Estimated by a model fitted to DFT

ML-estimated r2SCAN+rVV10 gives the Rh(111)/Y₂Si₂O₇(110) interface (remark: this method failed a lab check: a work of adhesion's change between two substrates) an interface separation energy of 1.1 J/m².
ML-estimated r2SCAN+rVV10 gives Pnma MoGe2(001) on P6/mmm YbSi2(11-21) a work of separation per unit area of 2.9 J/m².
ML-estimated r2SCAN+rVV10 gives a tetragonal W₂B(001)/PbFCl-type CaHBr(001) stack (remark: this method failed a lab check: work of separation) a work of separation per unit area of 0.4 J/m².
ML-estimated r2SCAN+rVV10 predicts that an orthorhombic VB(010)/orthorhombic V₂B₃(111) stack has a work of separation per unit area of 5 J/m².
ML-estimated r2SCAN+rVV10 predicts that P4/mmm FeNi(001) on Cmcm InVO4(011) (remark: this method failed a lab check: work of separation) has a work of separation per unit area of 1.9 J/m².
ML-estimated r2SCAN+rVV10 gives Fd-3m PrPt2(100) on Fm-3m Pb(100) a work of separation per unit area of 1.9 J/m².
ML-estimated r2SCAN+rVV10 gives a tetragonal Ta₂Se(001)/cubic SrMg(100) stack a work of separation per unit area of 1.1 J/m².
ML-estimated r2SCAN+rVV10 predicts that a L10 NbIr(110)/hexagonal ZrNi₃(101̄0) stack has a work of separation per unit area of 4.8 J/m².
ML-estimated r2SCAN+rVV10 predicts that P6/mmm YSi2(10-10) on R-3m AgInO2(01-12) (remark: this method failed a lab check: work of separation) has a work of separation per unit area of 1.6 J/m².
ML-estimated r2SCAN+rVV10 gives F-43m ZnSe(100) on P42/mbc SeO2(100) a work of separation per unit area of 0.4 J/m².
ML-estimated r2SCAN+rVV10 predicts that P6/mmm ZrB2(0001) on P-3m1 ZrS2(0001) (remark: this method failed a lab check: work of separation) has a work of separation per unit area of 2.5 J/m².
ML-estimated r2SCAN+rVV10 predicts that P-4m2 InGaP2(112) [zincblende (110)] on P4/nmm LaOF(100) has a work of separation per unit area of 1.3 J/m².
ML-estimated r2SCAN+rVV10 gives an orthorhombic Zr₂Se(100)/cubic C(110) stack (remark: this method failed a lab check: work of separation) a work of separation per unit area of 3 J/m².
ML-estimated r2SCAN+rVV10 gives a L12 VIr₃(110)/scheelite-type CaZnF₄(001) stack (remark: this method failed a lab check: work of separation) a work of separation per unit area of 1.3 J/m².
ML-estimated r2SCAN+rVV10 gives an antifluorite Ir₂P(110)/hexagonal Ru(101̄1) stack a work of separation per unit area of 4.7 J/m².
ML-estimated r2SCAN+rVV10 gives a hexagonal CdS(101̄0)/tetragonal ZnF₂(110) stack a work of separation per unit area of 0.9 J/m².
ML-estimated r2SCAN+rVV10 predicts that a B2 HoRh(100)/rhombohedral KNdTe₂(0001) stack (remark: this method failed a lab check: work of separation) has a work of separation per unit area of 0.4 J/m².
ML-estimated r2SCAN+rVV10 gives a PbFCl-type LaSF(001)/rhombohedral NaLuS₂(101̄4) stack a work of separation per unit area of 1.1 J/m².
ML-estimated r2SCAN+rVV10 predicts that a C15 HfMo₂(110)/hexagonal Mg(0001) stack has a work of separation per unit area of 2.8 J/m².
ML-estimated r2SCAN+rVV10 predicts that a tetragonal Sn(100)/Pu2C3-type Y₂C₃(110) stack has a work of separation per unit area of 1.8 J/m².
ML-estimated r2SCAN+rVV10 gives a cubic YIr₂(110)/bcc Li(110) stack a work of separation per unit area of 2.7 J/m².
ML-estimated r2SCAN+rVV10 predicts that a tetragonal CuAu(101)/fcc Al(100) stack has a work of separation per unit area of 2.7 J/m².
ML-estimated r2SCAN+rVV10 predicts that a β-PbF₂(110)/orthorhombic Au₂O₃(110) stack has a work of separation per unit area of 0.8 J/m².
ML-estimated r2SCAN+rVV10 gives Pm-3n Nb3Pt(110) on Fd-3m ZrMo2(100) a work of separation per unit area of 4.7 J/m².
ML-estimated r2SCAN+rVV10 gives an A15 Cr₃Si(100)/hexagonal BN(0001) stack (remark: this method failed a lab check: work of separation) a work of separation per unit area of 0.6 J/m².
ML-estimated r2SCAN+rVV10 gives F-43m ZnTe(110) on I-42d MgGeAs2(001) a work of separation per unit area of 0.7 J/m².
ML-estimated r2SCAN+rVV10 predicts that a cubic InP(100)/orthorhombic CaCl₂(010) stack has a work of separation per unit area of 0.4 J/m².
ML-estimated r2SCAN+rVV10 predicts that a hexagonal Ru(101̄0)/orthorhombic ZrSi(111) stack has a work of separation per unit area of 4.4 J/m².
ML-estimated r2SCAN+rVV10 gives a cubic NiMnSb(111)/monoclinic TaTe₂(201̄) stack a work of separation per unit area of 1.3 J/m².
ML-estimated r2SCAN+rVV10 predicts that P63/mmc Nb4AlC3(0001) on P63/mmc C(0001) has a work of separation per unit area of 1.2 J/m².
ML-estimated r2SCAN+rVV10 gives a fcc Ag(111)/TiSi₂(010) [Fddd] stack a work of separation per unit area of 2.2 J/m².
ML-estimated r2SCAN+rVV10 predicts that a tetragonal NbP(001)/tetragonal CuInS₂(101) stack (remark: this method failed a lab check: work of separation) has a work of separation per unit area of 2.7 J/m².